# Output of a DFT surrogate for materials that may not exist (not simulated directly)

[ML-r2SCAN] Sc5AuZn2 (space group Pbam): interband part of Im ε(ω) at a photon energy of 0.75 eV = 49.5
[ML-r2SCAN+U] O6PtScSr2 (space group R3): average sound speed v_avg = 3.51 km/s
[ML-r2SCAN+U and HSE06] F2Ga (space group P42/mnm): electronic part of the polarisability (αel) = 3.51 Å³ per formula unit
[ML-r2SCAN] Ge3O4PSc8 (space group R-3m): longitudinal sound velocity = 6.93 km/s